README: all listed values are machine-learned estimates of what the stated method would give and should not be cited as calculations or measurements. Some random noise has been added.

ML-estimated r2SCAN | Si substituting for Ge located at the Ge(111)/WNi4 boundary (remark: an idealized interface) | interface segregation energy (lowest-energy interface site minus semiconductor bulk site) | -1.0 eV
The ML-estimated r2SCAN segregation energy (negative when the best interface site is more stable than a site inside the semiconductor) for a single N interstitial placed at the Nb3Ge-on-Ge(111) interface (remark: an idealized interface) is -2.8 eV.
For the segregation energy (best interface site versus semiconductor bulk, negative values favour pile-up) for a single Pd interstitial at the boundary between Si(001) and a film of amorphous La2O3 (remark: an idealized interface; a learned potential made the glass), the ML-estimated r2SCAN value is -0.4 eV.
Property: energy of segregation (dopant at the optimal interface site minus dopant in the semiconductor); system: the H interstitial sitting between the CoSi (FeSi type) film and the Si(110) surface (remark: an idealized interface); ML-estimated r2SCAN value: about -1.0 eV.
ML-estimated r2SCAN puts the dopant segregation energy (best interface site relative to the semiconductor interior, negative if the interface is preferred) for an interstitial Co atom at the Os/Si(111) interface (remark: an idealized interface) at -2.63 eV.
The ML-estimated r2SCAN interfacial segregation energy (energy at the preferred interface site, taking the semiconductor interior as zero) for a single Au interstitial at the interface that Ge(110) forms with Tl (remark: an idealized interface) is -2.75 eV.
The short answer is that the ML-estimated r2SCAN dopant segregation energy for an extra Ta atom between lattice sites in the interfacial region of PdSi/Si(110) (remark: an idealized interface) is -2.0 eV.
Based on ML-estimated r2SCAN, the interface segregation energy (lowest-energy interface site minus semiconductor bulk site) for the Ta_i defect at the interface of W on SiGe(110) (remark: an idealized interface) is estimated at -3.06 eV.
With exchange and correlation described by ML-estimated r2SCAN, the segregation energy (final minus initial energy as the dopant leaves the semiconductor interior for the best interface site) for an interface between VRh3 and Si(111) containing one N atom in an interstitial position (remark: an idealized interface) is -1.6 eV.
For the best-site segregation energy (interface minus semiconductor interior) of one Mo atom in an interstitial position at the junction of Fe and Ge(110) (remark: an idealized interface), ML-estimated r2SCAN yields -2.2 eV.
For reference, the ML-estimated r2SCAN segregation energy (final minus initial energy as the dopant leaves the semiconductor interior for the best interface site) for interstitial O located at the Si(111)/Zr5Si3 (Mn5Si3 type) boundary (remark: an idealized interface) is about -0.5 eV.
We consider the Pt/Ge(001) interface with N at a site normally held by Ge (remark: an idealized interface), for which the ML-estimated r2SCAN best-site segregation energy is -1.8 eV.
The entry for the Be_Si substitutional defect at an interface site in the ZrGe2/Si(001) stack (remark: an idealized interface) records the ML-estimated r2SCAN interface segregation energy (referenced to the dopant inside the semiconductor, negative if the best interface site attracts it) as -0.86 eV.
Note that the ML-estimated r2SCAN segregation energy per atom (most stable interface position minus a position inside the semiconductor) for Lu (hcp) on Si(001) with a single Co interstitial at the interface (remark: an idealized interface) is about -2.2 eV.
The predicted segregation energy (energy change on moving the dopant from inside the semiconductor to its most stable interface site) for a single vanadium interstitial at an interface site in the VCoSi/Si(111) stack (remark: an idealized interface), using ML-estimated r2SCAN, is -2.14 eV.
